Machine-learning estimates, not calculations

orthorhombic Sr2Nb2O7(010)/cubic KZnF3(100) interface; ML-r2SCAN+rVV10; separation work 1 J/m²
tetragonal TaAs(103)/tetragonal TiAl(001) interface; ML-r2SCAN+rVV10; separation work 4.1 J/m²
AlB2-type ThNi2(0001)/1T-PtTe2(0001) interface; ML-r2SCAN+rVV10; separation work 2.4 J/m²
C2/c Cu6Sn5(110) on Fm-3m CaSe(100); ML-r2SCAN+rVV10 (remark: this method failed a lab check: work of separation); separation work 0.7 J/m²
cubic Nb3Sn(100)/Heusler Co2FeGa(100) interface; ML-r2SCAN+rVV10; separation work 4.1 J/m²
film of Na(110) on Mo-ended MoB2(0001); ML-r2SCAN+rVV10 (remark: this method has passed no lab check, and failed one on pairs that react); ideal work of separation (W_sep) 1.4 J/m²
rhombohedral RbLuS2(10-11)/rhombohedral RbHoSe2(10-14) interface; ML-r2SCAN+rVV10; separation work 0.4 J/m²
tetragonal Sn(101)/tetragonal CuInSe2(103) interface; ML-r2SCAN+rVV10 (remark: this method failed a lab check: work of separation); separation work 0.9 J/m²
Fm-3m Ac(110) on C2/m Ti8Se3(001); ML-r2SCAN+rVV10; separation work 1.9 J/m²
cubic ThN(100)/tetragonal Ta2B(001) interface; ML-r2SCAN+rVV10; separation work 2.8 J/m²
cubic TiRu(110)/fcc Pb(111) interface; ML-r2SCAN+rVV10; separation work 2.4 J/m²
P21/m NbSe3(001) on Fm-3m Pd(100); ML-r2SCAN+rVV10; separation work 1.9 J/m²
WC-type ZrTe(11-20)/α-Mg3Sb2(0001) interface; ML-r2SCAN+rVV10 (remark: this method failed a lab check: work of separation); separation work 1 J/m²
orthorhombic NiSi(111)/trigonal SrMg2As2(0001) interface; ML-r2SCAN+rVV10 (remark: this method failed a lab check: work of separation); separation work 1.8 J/m²
hexagonal Cd(0001)/cubic SrPd2(100) interface; ML-r2SCAN+rVV10; separation work 2 J/m²
cubic YZn(111)/rhombohedral GaF3(0001) interface; ML-r2SCAN+rVV10 (remark: this method failed a lab check: work of separation); separation work 3.8 J/m²
P63/mmc Ti2AlN(10-10) on Fm-3m HfN(100); ML-r2SCAN+rVV10; separation work 1.4 J/m²
tetragonal WB(001)/hexagonal Yb3Si5(10-11) interface; ML-r2SCAN+rVV10; separation work 2.5 J/m²
P6/mmm TaB2(10-11) on Cmcm InVO4(010); ML-r2SCAN+rVV10 (remark: this method failed a lab check: work of separation); separation work 1 J/m²
monoclinic TiO(201)/cubic CsCl(110) interface; ML-r2SCAN+rVV10 (remark: this method failed a lab check: work of separation); separation work 0.7 J/m²
Fm-3m Pb(111) on F-43m InSb(110); ML-r2SCAN+rVV10 (remark: this method failed a lab check: work of separation); separation work 0.7 J/m²
bcc Mo(110)/hexagonal Mo2GaC(0001) interface; ML-r2SCAN+rVV10; separation work 5.8 J/m²
tetragonal Ti5Te4(110)/wurtzite-derived Mg2PN3(100) interface; ML-r2SCAN+rVV10 (remark: this method failed a lab check: work of separation); separation work 1 J/m²
cubic TmAu(100)/tetragonal ZrO2(001) interface; ML-r2SCAN+rVV10 (remark: this method failed a lab check: work of separation); separation work 2.4 J/m²